Machine-learning estimates, not calculations

Compound  Method  Remark  Work of separation (WoS) [J/m2]
Pd (001)–Ti-ended Ti3AlC2 (0001) interface  ML-predicted r2SCAN+rVV10  this method has passed no lab check, and failed one on pairs that react  5.76